Surrogate-model predictions

compound & functional & remark & result \\
\hline
Fm-3m Fe3Al(100) on Pm-3m LaMg(100) & estimated r2SCAN+rVV10 & - & work of separation (WoS) 2.5 J m⁻² \\
Ti2N(110) on a SrGa2Te4(110) substrate & estimated r2SCAN+rVV10 & this method failed a lab check: work of separation & work of separation (WoS) 2.7 J m⁻² \\
AuSn(10-10) on a TiSe(10-10) substrate & estimated r2SCAN+rVV10 & - & work of separation (WoS) 0.8 J m⁻² \\
Cu2GeTe3(121) on a NbIr(101) substrate & estimated r2SCAN+rVV10 & - & work of separation (WoS) 2.4 J m⁻² \\
Fd-3m Ge(111) on I4/mmm Sr4As2O(110) & estimated r2SCAN+rVV10 & - & work of separation (WoS) 1.1 J m⁻² \\
HfMo2(110) on a GaP(110) substrate & estimated r2SCAN+rVV10 & this method failed a lab check: work of separation & work of separation (WoS) 3.5 J m⁻² \\
Ta3AlC2(0001) on a Cr3Si(111) substrate & estimated r2SCAN+rVV10 & - & work of separation (WoS) 5.7 J m⁻² \\
Al(001)–Re-terminated ReB2(0001) interface & estimated r2SCAN+rVV10 & this method has passed no lab check, and failed one on pairs that react & interfacial cleavage energy 4.5 J m⁻² \\
fcc Co(111) on a TiAl3(001) substrate & estimated r2SCAN+rVV10 & - & work of separation (WoS) 4.2 J m⁻² \\
TbTe(100) on a P(010) substrate & estimated r2SCAN+rVV10 & this method failed a lab check: work of separation & work of separation (WoS) 0.8 J m⁻² \\
WP2(111) on a fcc Co(100) substrate & estimated r2SCAN+rVV10 & - & work of separation (WoS) 3.3 J m⁻² \\
AuZn(100) on a Bi(0001) substrate & estimated r2SCAN+rVV10 & - & work of separation (WoS) 1 J m⁻² \\
Pd(001)–rutile-structured SiO2(100) interface & estimated r2SCAN+rVV10 & this method failed a lab check: a work of adhesion's change between two substrates & interfacial cleavage energy 0.5 J m⁻² \\
TiTe2(0001) on an AlAsO4(0001) substrate & estimated r2SCAN+rVV10 & this method failed a lab check: work of separation & work of separation (WoS) 0.3 J m⁻² \\
Pnma Cr3C2(001) on Pnma PdSi(111) & estimated r2SCAN+rVV10 & - & work of separation (WoS) 3.9 J m⁻² \\
Cr(111) on a cubic TaN(100) substrate & estimated r2SCAN+rVV10 & - & work of separation (WoS) 3.3 J m⁻² \\
Nb2Se3(10-1) on a Sr4As2O(001) substrate & estimated r2SCAN+rVV10 & this method failed a lab check: work of separation & work of separation (WoS) 0.7 J m⁻² \\
Fm-3m K2PtCl6(111) on I41/amd LuPO4(100) & estimated r2SCAN+rVV10 & - & work of separation (WoS) 0.6 J m⁻² \\
Ni3S2(01-12) on a tetragonal GeO2(110) substrate & estimated r2SCAN+rVV10 & this method failed a lab check: work of separation & work of separation (WoS) 1.2 J m⁻² \\
Gd3NbO7(010) on a Cu2ZnGeS4(001) substrate & estimated r2SCAN+rVV10 & - & work of separation (WoS) 0.7 J m⁻² \\
Sn(100)–SrMoO3(110) interface & estimated r2SCAN+rVV10 & this method has passed no lab check, and failed one on pairs that react & interfacial cleavage energy 1 J m⁻² \\
Ge(110) on a FeSe2(010) substrate & estimated r2SCAN+rVV10 & - & work of separation (WoS) 1.2 J m⁻² \\
P42/mnm Ti2N(110) on Fm-3m Tl2PtCl6(111) & estimated r2SCAN+rVV10 & this method failed a lab check: work of separation & work of separation (WoS) 2.7 J m⁻² \\
KI(100) on a PbSe(100) substrate & estimated r2SCAN+rVV10 & - & work of separation (WoS) 0.2 J m⁻² \\
Co2MnSi(211) on a NiAs(10-10) substrate & estimated r2SCAN+rVV10 & - & work of separation (WoS) 2.5 J m⁻² \\
ZnGeN2(010) on a BaO2(001) substrate & estimated r2SCAN+rVV10 & - & work of separation (WoS) 1.3 J m⁻² \\
InAs(110) on a La2Zr2O7(110) substrate & estimated r2SCAN+rVV10 & - & work of separation (WoS) 0.5 J m⁻² \\
Dy(10-10) on a NdCd(111) substrate & estimated r2SCAN+rVV10 & - & work of separation (WoS) 2.2 J m⁻² \\
TbMg(100) on a CuBSe2(101) substrate & estimated r2SCAN+rVV10 & this method failed a lab check: work of separation & work of separation (WoS) 2.7 J m⁻² \\
Bi2In4S9(100) on an AlGaAs2(001) [zincblende (100)] substrate & estimated r2SCAN+rVV10 & - & work of separation (WoS) 0.5 J m⁻² \\
K(100) on a Li(100) substrate & estimated r2SCAN+rVV10 & - & work of separation (WoS) 0.4 J m⁻² \\
LaBi(100) on a BaAg5(10-10) substrate & estimated r2SCAN+rVV10 & - & work of separation (WoS) 1.1 J m⁻² \\